Machine-learning estimates, not calculations

formula	method	remark	work of separation [J/m²]
NaCl-type PaN(100)/tetragonal Ir3Si(001)	ML-predicted r2SCAN+rVV10	-	4.47
cubic ScS(100)/cubic SrZrO3(100)	ML-predicted r2SCAN+rVV10	this method failed a lab check: work of separation	1.02
face-centered cubic Ni(110)/cubic Pd3Sn(111)	ML-predicted r2SCAN+rVV10	-	3.49
tetragonal Pd4Se(100)/cubic CuBr(110)	ML-predicted r2SCAN+rVV10	this method failed a lab check: work of separation	1.5
hexagonal LiPd(10-10)/rhombohedral RbSmSe2(10-11)	ML-predicted r2SCAN+rVV10	this method failed a lab check: work of separation	1.04
tetragonal BaTiO3(100)/K2NiF4-type Ba2ZrS4(101)	ML-predicted r2SCAN+rVV10	-	0.83
monoclinic Ni3Sn4(001)/hexagonal BaAgSb(10-10)	ML-predicted r2SCAN+rVV10	this method failed a lab check: work of separation	1.03
cubic ZrC(100)/rhombohedral KErTe2(10-14)	ML-predicted r2SCAN+rVV10	this method failed a lab check: work of separation	0.69